Output of a DFT surrogate for materials that may not exist (not calculations)

With ML-r2SCAN meta-GGA, we obtain for Zr₂SnGeO₈ (R-3, #148) an electronic polarizability α_e of 17 Å³ per formula unit.

With ML-HSE06 hybrid DFT, we obtain for CaZnFe2F6 (Fm-3m) an electronic polarizability α_e of 11 Å³ per formula unit.

Calculations on SrAlF₅ (P2₁2₁2₁, #19) with ML-HSE06 hybrid DFT yield an electronic polarizability α_e of 5.2 Å³ per formula unit.

Calculations on CsLaSnSe3 (P21/m) with ML-r²SCAN+rVV10 and PBEsol+U yield an electronic polarizability α_e of 34 Å³ per formula unit.

With ML-HSE06 hybrid DFT, we obtain for C37H28O4 (I-4) an electronic polarizability α_e of 54 Å³ per formula unit.

Calculations on FrLaNb2O7 (P4/mmm) with ML-HSE06 hybrid DFT yield an electronic polarizability α_e of 22 Å³ per formula unit.

With ML-HSE06 hybrid DFT, we obtain for Al₂InI₃Br₆ (Pmn2₁, #31) an electronic polarizability α_e of 47 Å³ per formula unit.

Calculations on TlBO2 (R-3) with ML-r2SCAN meta-GGA yield an electronic polarizability α_e of 8 Å³ per formula unit.

With ML-HSE06 hybrid DFT, we obtain for Ac₂FeAlO₆ (Fm-3m, #225) an electronic polarizability α_e of 15 Å³ per formula unit.

With ML-r2SCAN meta-GGA, we obtain for PbHfO₄ (I4₁md, #109) an electronic polarizability α_e of 11 Å³ per formula unit.

With ML-HSE06 hybrid DFT, we obtain for La₂SeBr₄ (R-3m, #166) an electronic polarizability α_e of 29 Å³ per formula unit.

With ML-r²SCAN and r²SCAN+rVV10, we obtain for TlGeBr3 (R-3c) an electronic polarizability α_e of 23 Å³ per formula unit.